ML-r²SCAN gives amorphous Si44Al28La28 oxide (remark: a learned potential made the glass) a predicted gap with tail states of 4.41 eV.
ML-r²SCAN predicts that melt-quenched amorphous SrSiYO$_x$N$_y$ (Sr:Si:Y = 43:34:23, O:N = 80:20) (remark: a learned potential made the glass) has a predicted gap with tail states of 2.96 eV.
ML-HSE predicts that melt-quenched amorphous SiMgO$_x$N$_y$ (Si:Mg = 69:31, O:N = 68:32) (remark: a learned potential made the glass) has a predicted gap with tail states of 4.36 eV.
ML-HSE predicts that amorphous Sb79Ti21 oxynitride with 29% N (remark: a learned potential made the glass) has a predicted gap with tail states of 2.62 eV.
ML-r²SCAN+D3 predicts that melt-quenched amorphous S$_{81}$Te$_{19}$ (remark: a learned potential made the glass) has a predicted gap without tail states of 1.65 eV.
ML-r²SCAN+D3 predicts that amorphous As34Sb15S51 (remark: a learned potential made the glass) has a predicted gap without tail states of 1.84 eV.
ML-r²SCAN predicts that melt-quenched amorphous Si$_{0.62}$La$_{0.34}$Ti$_{0.04}$O$_{1.83}$ (remark: a learned potential made the glass) has a predicted gap with tail states of 3.98 eV.
ML-HSE gives amorphous La61Sb39 oxide (remark: a learned potential made the glass) a predicted gap with tail states of 4.36 eV.
ML-r²SCAN gives melt-quenched amorphous Sr$_{0.61}$Y$_{0.2}$Ti$_{0.12}$Si$_{0.07}$O$_{1.29}$ (remark: a learned potential made the glass) a predicted gap with tail states of 3.42 eV.
ML-r²SCAN+D3 predicts that melt-quenched amorphous As$_{12}$Ge$_{10}$Te$_{78}$ (remark: a learned potential made the glass) has a predicted gap without tail states of 0.93 eV.
ML-HSE gives amorphous Sb47Al39Sr14 oxynitride with 27% N (remark: a learned potential made the glass) a predicted gap with tail states of 3.13 eV.
ML-r²SCAN predicts that amorphous Si–La–Y–O–N (19.7 at.% Si, 18.5 at.% La, 1.2 at.% Y, 44.3 at.% O and 16.4 at.% N) (remark: a learned potential made the glass) has a predicted gap with tail states of 3.29 eV.
ML-r²SCAN gives melt-quenched amorphous Al$_{0.65}$Mg$_{0.24}$Si$_{0.09}$Sr$_{0.02}$O$_{1.415}$ (remark: a learned potential made the glass) a predicted gap with tail states of 3.97 eV.
ML-HSE predicts that melt-quenched amorphous SiAlO$_x$N$_y$ (Si:Al = 76:24, O:N = 85:15) (remark: a learned potential made the glass) has a predicted gap with tail states of 5.09 eV.
ML-HSE predicts that melt-quenched amorphous Ge$_8$S$_{22}$Se$_{64}$Si$_6$ (remark: a learned potential made the glass) has a predicted gap without tail states of 2.53 eV.
ML-r²SCAN+D3 gives melt-quenched amorphous Ge$_8$Sb$_{14}$Se$_{64}$Si$_{14}$ (remark: a learned potential made the glass) a predicted gap without tail states of 1.92 eV.